Estimates, from a fitted model

Columns: ML-estimated thermal conductivity [W/mK]; ML-estimated formation enthalpy [eV atom⁻¹]; ML-estimated bulk modulus B [GPa]; ML-estimated melting point [K]; ML-estimated Debye temperature [kelvin]
Rb<sub>3</sub>BSb<sub>2</sub> | 1.1, -0.35, 13.6, 820, 128
Al<sub>0.8</sub>B<sub>0.2</sub>P | 19, -0.64, 100, 1955, 556
Ti<sub>3</sub>S<sub>2</sub> | 9, -1.31, 127, 2084, 502
Ge<sub>3</sub>As<sub>2</sub> | 6.7, -0.05, 49.7, 769, 298
Ca<sub>5</sub>Bi<sub>3</sub> | 1.5, -0.94, 38.9, 1588, 203
Mn<sub>3</sub>Ti<sub>2</sub>Te<sub>6</sub> | 1.4, -0.68, 37.9, 1264, 187
Na<sub>12</sub>MnBi<sub>2</sub>Se<sub>10</sub> | 0.77, -1.02, 28.0, 1067, 205
tin ditelluride | 1.7, -0.21, 29.0, 842, 153
Cu<sub>4</sub>SbPO | 8, -0.35, 93, 1056, 223
Zn<sub>2</sub>Ge | 21, -0.04, 71, 789, 321
Y<sub>2</sub>SnS<sub>5</sub> | 1.5, -1.67, 81, 1582, 327
Mn3SiTe6Se2 | 1.2, -0.40, 33.1, 1019, 186
Sr4GdAl3O10 | 1.6, -3.43, 110, 2051, 451
Cd<sub>2</sub>Ge | 12, 0.01, 59, 711, 231
Zn<sub>9</sub>Si<sub>3</sub>P<sub>10</sub> | 4.3, -0.39, 82, 1429, 412
Eu<sub>2</sub>BeSi<sub>2</sub> | 3.2, -0.56, 58, 1539, 299